ScFe3N4 in Pm, No. 6, point defect V_N by ML-DD-RSH-CAM (remark: further charges may be stable) → (0/-) defect level above the top of the valence band 1.9 eV